Predictions of a model fitted to DFT.

At the ML-r2SCAN level, Pd10Sb3Si3 (space group P-62m) shows an interband contribution to ε_2 at 5 eV of 7.55.
At the ML-r2SCAN level, B6Mg3Sc14V6 (space group P63/mmc) shows an interband contribution to ε_2 at 5 eV of 6.37.
At the ML-r2SCAN level, Ag3Cs2In4Zn (space group P-4m2) shows an interband contribution to ε_2 at 5 eV of 2.98.
At the ML-r2SCAN level, MgNi6Zn5 (space group C2/m) shows an interband contribution to ε_2 at 5 eV of 7.97.
At the ML-r2SCAN level, B4MnVW (space group Imm2) shows an interband contribution to ε_2 at 5 eV of 11.0.
According to ML-r2SCAN, FHfNi4Si2 (space group P-6m2) has an interband contribution to ε_2 at 5 eV of 8.7.
At the ML-r2SCAN level, Ag2Cu5Ni5Pd2Pt4 (space group R3m) shows an interband contribution to ε_2 at 5 eV of 5.32.
At the ML-r2SCAN level, Pd15Sn4In (space group P21/c) shows an interband contribution to ε_2 at 5 eV of 6.13.
At the ML-r2SCAN level, CaGe8Ni8Sc4Zr (space group I4/mmm) shows an interband contribution to ε_2 at 5 eV of 8.9.
According to ML-r2SCAN, Au2Ga3La (space group C2/m) has an interband contribution to ε_2 at 5 eV of 6.60.
According to ML-r2SCAN, Ca4Pd18Ru9Sr2Ti3 (space group P-4) has an interband contribution to ε_2 at 5 eV of 6.35.
According to ML-r2SCAN, Zr13Ti2 (space group P-1) has an interband contribution to ε_2 at 5 eV of 7.37.